Values estimated by a neural network for materials that may not exist:

Ca₂Co₃MgSi₄ in P4̄m2, #115 by ML-r2SCAN -> ε2 at 1 eV excluding the intraband (Drude) term 33.7